# Approximate values from a learned model

When Ag2Te4O11 in P-1 is calculated with ML-r2SCAN, the electronic permittivity is 5.12.

When CdCr2Se4 in P-3m1 is calculated with ML-r2SCAN, the electronic permittivity by r2SCAN is 11.7.